Values estimated by a neural network for materials that may not exist (not first-principles results)

ML-r2SCAN+rVV10 run on K(110)/RuB2(210) (ruthenium diboride structure) (remark: this method failed a lab check) finished: work of separation = 1.48 J/m²
ML-r2SCAN+D4 run on Ti2ZrI3 (C2/m), (110) surface finished: work function = 3.64 eV
ML-r2SCAN with HSE06 band edges run on monoclinic bismuth selenite (P2_1/c), Bi-site Pb, defect formation energy minimized over growth conditions (remark: further charges may be stable) finished: formation energy with Fermi level in mid gap = -0.12 eV
ML-r2SCAN run on triclinic ordered Zn1.75Hg0.25NCl (P-1) finished: static permittivity = 12.5
ML-r2SCAN+D3 run on amorphous Si11Te19Se70 (remark: a learned potential made the glass) finished: formation energy = -0.06 eV/atom
ML-HSE06 + spin-orbit coupling run on In0.3125Al0.6875As0.9375P0.0625/Zn0.125Cd0.5625Mg0.3125S0.5Se0.5 heterojunction, (001) orientation, at the in-plane lattice constant of InP (remark: this method failed a lab check) finished: electron barrier from the first layer into the second = -0.55 eV
ML-r2SCAN run on Mn2Pd3Ga (Cmmm) finished: shear modulus = 59 GPa
ML-r2SCAN run on Cd4MnS5 (P3m1), at 300 K finished: isotopically pure lattice thermal conductivity = 9.1 W/(m K)
ML-r2SCAN run on SrAgSb (Pnma) (remark: without LO-TO splitting) finished: top optical phonon = 152 cm-1
ML-r2SCAN run on monoclinic hafnium selenite (C2/c) finished: estimated band gap = 4.53 eV
ML-r2SCAN+rVV10 run on triclinic C8H6IN3O2S4 (P-1) finished: estimated band gap = 1.41 eV
ML-r2SCAN+rVV10 with HSE06 band edges run on Al(111)/Li2SiO3(100) (lithium metasilicate structure) finished: electron barrier = 2.48 eV
ML-r2SCAN+rVV10 run on Ni(111) on BeO(10−10) (wurtzite structure) (remark: this method failed a lab check) finished: work of separation = 0.93 J/m²
ML-r2SCAN+rVV10 run on In(101)/Y2Si2O7(111) (thortveitite structure) (remark: this method failed a lab check) finished: work of separation = 0.50 J/m²
ML-r2SCAN+rVV10 run on K2PtS15 (Cc) finished: estimated band gap = 1.88 eV
ML-r2SCAN run on cubic AlAgFr2F6 (Fm-3m) finished: mean electron mass = 0.47 m_e
ML-HSE06 run on triclinic GePO3N (P1) finished: estimated band gap = 5.72 eV
ML-r2SCAN run on (001)-oriented monoclinic HfMnSe4 surface (P2/m) finished: work function = 5.67 eV
ML-r2SCAN+rVV10 with HSE06 band edges run on single-layer ZrNCl on a WSi2(110) electrode (remark: this method failed a lab check) finished: electron barrier = 0.14 eV
an ML model of a dielectric-dependent hybrid + spin-orbit coupling run on Sr0.5Ca0.5TiO3/KTa0.25Nb0.75O3 on KTaO3(001) (remark: this method failed a lab check) finished: hole barrier from the first layer into the second = 0.18 eV
ML-r2SCAN run on orthorhombic Ca5Rh9Ta4 (Cmm2) finished: phonon-limited resistivity at 300 K = 33.0 μΩ cm
ML-r2SCAN+rVV10 run on (101)-oriented orthorhombic Ni3Nb2S8 surface (Pbam) finished: surface energy = 0.48 J/m2
ML-r2SCAN+rVV10 with HSE06 band edges run on cubic RbCl(100)/orthorhombic ZnSiN2(100) heterojunction, coincidence cell 2 finished: valence offset (film less substrate) = -1.72 eV
ML-r2SCAN run on YNi deposited on GaSb(001) finished: interface energy = -0.87 J/m²